Surrogate-model predictions for materials that may not exist (not first-principles results)

Calculations on the point defect C_O in CdN3O6Tl (R3, #146) with ML-HSE06 hybrid DFT (remark: further charges may be stable) yield a trap level Et − Ev (0/-1) of 2.55 eV.
Calculations on Zr2Rh/InAlAs2(001) with ML-r2SCAN with HSE06 band edges (remark: this method failed a lab check) yield a barrier height ΦBn of 0.41 eV.